Values estimated by a neural network for known or invented materials (not simulated directly):

| formula | theory | remark | work per unit area to separate the interface into two free surfaces [J m⁻²] |
|---|---|---|---|
| MoC(11-20) [P-6m2]/Na2S5(011) [Pnma], fit 2 | ML-r²SCAN+rVV10 | this method failed a lab check | 2.4 |